Predictions of a model fitted to DFT (not calculations)

We ran ML-HSE06+SOC on Zn0.0625Cd0.9375S0.0625Se0.9375/In0.1875Ga0.8125Sb on InP(001) (remark: this method failed a lab check) and found that its conduction band offset (second layer relative to the first layer) is 0.74 eV.
When the junction between AlGaAs (Al fraction 0.8125) and In$_{0.5}$Al$_{0.3125}$Ga$_{0.1875}$P, strained to GaAs (001) is calculated with ML-HSE06+SOC (remark: this method failed a lab check), the conduction band offset (second layer relative to the first layer) is 0.02 eV.
We ran ML-HSE06+SOC on the junction between CdMgSe (Cd fraction 0.4375) and CdSe, strained to GaSb (001) (remark: this method failed a lab check) and found that its conduction band offset (second layer relative to the first layer) is -0.65 eV.
When the junction between GaPSb (Sb fraction 0.5625) and InAlAs (In fraction 0.6875), strained to InAs (001) is calculated with ML-HSE06+SOC (remark: this method failed a lab check), the conduction band offset (second layer relative to the first layer) is -0.29 eV.
We ran ML-HSE06+SOC on the junction between InGaAs (In fraction 0.3125) and SiGe (Ge fraction 0.6875), strained to InP (001) (remark: this method failed a lab check) and found that its conduction band offset (second layer relative to the first layer) is 0.13 eV.
We ran ML-HSE06+SOC on the junction between AlGaAs (Al fraction 0.875) and AlP, strained to GaAs (001) (remark: this method failed a lab check) and found that its conduction band offset (second layer relative to the first layer) is -0.51 eV.
We ran ML-HSE06+SOC on the junction between GaAsP (P fraction 0.125) and InAlAs (In fraction 0.3125), strained to InP (110) (remark: this method failed a lab check) and found that its conduction band offset (second layer relative to the first layer) is 0.64 eV.
We ran ML-HSE06+SOC on Al0.125Ga0.875N/In0.0625Al0.75Ga0.1875N on Al0.1875Ga0.8125N(0001) (remark: this method failed a lab check) and found that its conduction band offset (second layer relative to the first layer) is 0.55 eV.
We ran ML-HSE06+SOC on the junction between CdSe and GaSb, strained to InP (001) (remark: this method failed a lab check) and found that its conduction band offset (second layer relative to the first layer) is 0.92 eV.
We ran ML-HSE06+SOC on the junction between In$_{0.1875}$Al$_{0.4375}$Ga$_{0.375}$As and In$_{0.25}$Al$_{0.75}$As$_{0.5625}$Sb$_{0.4375}$, strained to Zn$_{0.4375}$Cd$_{0.5625}$Se (110) (remark: this method failed a lab check) and found that its conduction band offset (second layer relative to the first layer) is 0.57 eV.
When the junction between MgZnO (Mg fraction 0.25) and In$_{0.125}$Al$_{0.5}$Ga$_{0.375}$N, strained to GaN (0001) is calculated with ML-HSE06+SOC (remark: this method failed a lab check), the conduction band offset (second layer relative to the first layer) is 0.20 eV.
When the junction between In$_{0.0625}$Al$_{0.4375}$Ga$_{0.5}$As$_{0.6875}$Sb$_{0.3125}$ and InAlSb (In fraction 0.1875), strained to InAs (001) is calculated with ML-HSE06+SOC (remark: this method failed a lab check), the conduction band offset (second layer relative to the first layer) is 0.59 eV.
When the junction between In$_{0.1875}$Al$_{0.125}$Ga$_{0.6875}$As and AlAsSb (Sb fraction 0.3125), strained to GaAs (001) is calculated with ML-HSE06+SOC (remark: this method failed a lab check), the conduction band offset (second layer relative to the first layer) is 0.11 eV.
We ran ML-HSE06+SOC on the junction between InAs and InGaAs (In fraction 0.5), strained to InP (001) (remark: this method failed a lab check) and found that its conduction band offset (second layer relative to the first layer) is 0.19 eV.
When Al0.3125Ga0.6875As0.9375P0.0625/Al0.8125Ga0.1875As on GaAs0.5P0.5(001) is calculated with ML-HSE06+SOC (remark: this method failed a lab check), the conduction band offset (second layer relative to the first layer) is -0.28 eV.
When the junction between AlAs and AlAsSb (Sb fraction 0.6875), strained to AlAs$_{0.375}$Sb$_{0.625}$ (001) is calculated with ML-HSE06+SOC (remark: this method failed a lab check), the conduction band offset (second layer relative to the first layer) is 0.43 eV.
We ran ML-HSE06+SOC on the junction between AlGaSb (Al fraction 0.25) and In$_{0.875}$Al$_{0.125}$As$_{0.3125}$P$_{0.6875}$, strained to InAs (001) (remark: this method failed a lab check) and found that its conduction band offset (second layer relative to the first layer) is -0.67 eV.
When the junction between AlGaAs (Al fraction 0.4375) and In$_{0.25}$Al$_{0.625}$Ga$_{0.125}$As, strained to Si$_{0.21875}$Ge$_{0.78125}$ (001) is calculated with ML-HSE06+SOC (remark: this method failed a lab check), the conduction band offset (second layer relative to the first layer) is -0.11 eV.
We ran ML-HSE06+SOC on GaAs0.8125P0.1875/Si0.71875Ge0.28125 on GaAs(001) (remark: this method failed a lab check) and found that its conduction band offset (second layer relative to the first layer) is -0.52 eV.
We ran ML-HSE06+SOC on In0.0625Ga0.9375As0.9375P0.0625/Al0.3125Ga0.6875As on GaAs(001) (remark: this method failed a lab check) and found that its conduction band offset (second layer relative to the first layer) is 0.29 eV.
When the junction between AlGaSb (Al fraction 0.4375) and InGaAs (In fraction 0.25), strained to InP (001) is calculated with ML-HSE06+SOC (remark: this method failed a lab check), the conduction band offset (second layer relative to the first layer) is -0.82 eV.
We ran ML-HSE06+SOC on the junction between In$_{0.875}$Al$_{0.125}$As$_{0.6875}$P$_{0.3125}$ and Al$_{0.5625}$Ga$_{0.4375}$As$_{0.75}$P$_{0.25}$, strained to InP (001) (remark: this method failed a lab check) and found that its conduction band offset (second layer relative to the first layer) is 0.47 eV.
When the junction between Al$_{0.1875}$Ga$_{0.8125}$P$_{0.5}$Sb$_{0.5}$ and SiGe (Ge fraction 0.59375), strained to GaP (110) is calculated with ML-HSE06+SOC (remark: this method failed a lab check), the conduction band offset (second layer relative to the first layer) is 0.15 eV.
When InAs0.5625P0.4375/In0.4375Al0.5625As on In0.3125Ga0.6875Sb(001) is calculated with ML-HSE06+SOC (remark: this method failed a lab check), the conduction band offset (second layer relative to the first layer) is 0.47 eV.